Machine-learning estimates, not calculations

ML-predicted HSE06 run on orthorhombic hafnium dioxide (No. 29), Ba-In pair (BaHf–InHf) (remark: shallow levels aren't counted) finished: transition level below conduction band (0/-1) = 5.17 eV